Predictions of a model fitted to DFT for materials that may not exist:

| Crystal | Space group | Theory | Remark | Highest zone-center phonon frequency [cm⁻¹] |
|---|---|---|---|---|
| YbCoGa5 | P4/mmm | ML-r2SCAN meta-GGA | without LO-TO splitting | 249 |
| rhombohedral silver titanium sulfide AgTiS₂ | R-3m | ML-r²SCAN+rVV10 | without LO-TO splitting | 379 |
| Cs2CuAs2O7 | P-421m | ML-r2SCAN meta-GGA | without LO-TO splitting | 914 |
| NiAl2O4 | P42/mbc | ML-r²SCAN+U | without LO-TO splitting | 810 |
| cubic Fe₁₅Al intermetallic | Pm-3m | ML-r2SCAN meta-GGA | without LO-TO splitting | 347 |
| rhombohedral lithium vanadium tungsten oxide LiVWO₆ | R3 | ML-r2SCAN meta-GGA | without LO-TO splitting | 976 |
| Nb2CdAg2SnTe5S3 | P-1 | ML-HSEsol | without LO-TO splitting | 411 |
| tetragonal Hf(CN₂)₂ | P4₂/mnm | ML-r2SCAN meta-GGA | without LO-TO splitting | 2325 |
| tetragonal potassium magnesium gallium sulfide KMgGa₂S₁₃ | I-42m | ML-r²SCAN+rVV10 | without LO-TO splitting | 504 |
| EuCuSF | P4/nmm | ML-r2SCAN meta-GGA | without LO-TO splitting | 328 |
| triclinic NdBi₂B₇O₁₅ | P-1 | ML-r2SCAN meta-GGA | without LO-TO splitting | 1487 |
| orthorhombic potassium dysprosium tungsten oxide K₃Dy₃WO₉ | P2₁2₁2₁ | ML-r2SCAN meta-GGA | without LO-TO splitting | 798 |